Predictions of a model fitted to DFT for known or invented materials (not calculations):

With ML-r2SCAN+rVV10 with HSE06 band edges, we obtain for the Ir (110)–ML α-In2Se3 (octahedral In down) interface (remark: this method failed a lab check) an electron barrier of -0.27 eV. With ML-r2SCAN+rVV10 with HSE06 band edges, we obtain for the NiTe2–ML BiOBr interface (remark: this method failed a lab check) an electron barrier of -0.15 eV. Calculations on monolayer PdS2 on Sb(01-12) with ML-r2SCAN+rVV10 with HSE06 band edges (remark: this method failed a lab check) yield an electron barrier of 0.48 eV. Calculations on the Ta (111)–ML WSSe (Se side down) interface with ML-r2SCAN+rVV10 with HSE06 band edges (remark: this method failed a lab check) yield an electron barrier of 0.70 eV. With ML-r2SCAN+rVV10 with HSE06 band edges, we obtain for the graphite–ML InSe interface (remark: this method failed a lab check) an electron barrier of 0.45 eV. With ML-r2SCAN+rVV10 with HSE06 band edges, we obtain for the Re (10-10)–ML h-BN interface (remark: this method failed a lab check) an electron barrier of 2.43 eV. With ML-r2SCAN+rVV10 with HSE06 band edges, we obtain for the AuAl2 (111)–ML PtS2 interface (remark: this method failed a lab check) an electron barrier of 1.02 eV. With ML-r2SCAN+rVV10 with HSE06 band edges, we obtain for monolayer GeS on NiTe2 (remark: this method failed a lab check) an electron barrier of 1.35 eV.